Compound & Space group & System & Theory & Remark & Result \\
\hline
Sr2GaGeN & P21/m & Li on Sr's site & ML-DD-RSH-CAM & further charges may be stable & (0/-1) level's depth below the conduction band minimum 0.54 eV \\
H1 Mn6 O12 & Cc & - & ML-r2SCAN meta-GGA & - & r2SCAN E_g w/o SOC 0.87 eV \\